Values estimated by a neural network for known or invented materials

crystal & functional & remark & separation work [J m-2] \\
\hline
Ca(111) on Mo-ended SrMoO3(001) (cubic perovskite structure) & ML-r²SCAN+rVV10 & this method failed a lab check & 2.4 \\